Estimates for ideal, clean interfaces

## bcc Cr(100)/tetragonal TiAl(110) interface
ML-estimated r2SCAN+rVV10 results
work of interfacial separation: 3.8 J/m2

## cubic TbNiSb(110)/cubic BaF2(110) interface
ML-estimated r2SCAN+rVV10 results
work of interfacial separation: 1 J/m2